Q: What does ML-r2SCAN give for a neutral Ir vacancy in Sr4IrZn [C2/c] (Ir-rich)?
A: The formation energy is 1.0 eV.

Task: estimate the ML-RPBE result for the (112) surface of LaIrC2 [P41].
Answer: adsorption energy of O by RPBE -1.2 eV

Task: estimate the ML-r2SCAN result for BeAlB$_{4}$ [P6/mmm].
Answer: formation energy 0.0 eV/atom

Q: What does ML-r2SCAN+rVV10 give for Tl$_{2}$O (0001) [R$\bar{3}$m]/KLaO$_{2}$ (0001) [R$\bar{3}$m] (remark: this method failed a lab check)?
A: The work of separation is 0.2 J/m².

Q: What does ML-r2SCAN+rVV10 give for Al(111) on Ta-ended Ta2N(0001) (ε-Fe2N structure) (remark: this method failed a lab check)?
A: The work of separation is 4.3 J/m².

Q: What does an ML model of a dielectric-dependent hybrid + SOC give for YInO$_{3}$/LaScO$_{3}$, strained to KTaO$_{3}$ (001) (remark: this method failed a lab check)?
A: The hole barrier from the first layer into the second is 0.1 eV.

Q: What does ML-r2SCAN+D4 give for HfGeTe [P4/nmm]?
A: The bulk modulus is 55 GPa.

Q: What does ML-r2SCAN give for the (103) surface of TiTa2B4 [Immm]?
A: The surface energy is 3.4 J/m2.